Within ML-r²SCAN+rVV10 with HSE06 band edges, Pt(001) on Li3PO4(110) (lithiophosphate structure) is found to have a Schottky barrier height for electrons of 5.22 eV.
Within ML-r²SCAN+rVV10, TiOs3F16 (space group P-1) is found to have a hole effective mass of 14.9 m_0.